{"compound": "Fm-3m ThSe(100) on P-4m2 Si3Ge(110) [diamond structure (100)]", "method": "ML-r2SCAN+rVV10", "remark": "this method failed a lab check", "ideal work of separation (W_sep) [J/m²]": 1.84}
{"compound": "orthorhombic SiSe2(010) on a cubic Bi4Si3O12(110) substrate", "method": "ML-r2SCAN+rVV10", "remark": "this method failed a lab check", "ideal work of separation (W_sep) [J/m²]": 0.18}
{"compound": "hexagonal Co(10-10) on a zinc-blende BN(110) substrate", "method": "ML-r2SCAN+rVV10", "remark": "this method failed a lab check", "ideal work of separation (W_sep) [J/m²]": 1.95}
{"compound": "C2/c Cu6Sn5(001) on Pnma MoO3(100)", "method": "ML-r2SCAN+rVV10", "remark": "this method failed a lab check", "ideal work of separation (W_sep) [J/m²]": 0.82}
{"compound": "monoclinic Pd5B2(100) on a layered hexagonal MgMoN2(0001) substrate", "method": "ML-r2SCAN+rVV10", "remark": "this method failed a lab check", "ideal work of separation (W_sep) [J/m²]": 2.69}
{"compound": "orthorhombic LaOS(110) on a cubic SrS(100) substrate", "method": "ML-r2SCAN+rVV10", "remark": "this method failed a lab check", "ideal work of separation (W_sep) [J/m²]": 0.64}
{"compound": "monoclinic Al2O3(100) on a rhombohedral Ba2NF(10-14) substrate", "method": "ML-r2SCAN+rVV10", "remark": "this method failed a lab check", "ideal work of separation (W_sep) [J/m²]": 1.09}
{"compound": "D8m W5Si3(110) on a fcc Cu(100) substrate", "method": "ML-r2SCAN+rVV10", "remark": "this method failed a lab check", "ideal work of separation (W_sep) [J/m²]": 3.82}